# Neural-network predictions

ZnBe2Te3(11-20) surface in P6_3mc
functional: ML-DFT (r2SCAN)
ionization potential: 5.51 eV

filled skutterudite ThFe4P12
functional: ML-hybrid DFT (HSE06)
estimated band gap: 1.08 eV

CoMn3Ta2(103) surface in I-42d
functional: ML-DFT (r2SCAN)
work function: 4.08 eV

C15H12N4O2 in P-1
functional: ML-r2SCAN+rVV10
energy of formation: -0.05 eV per atom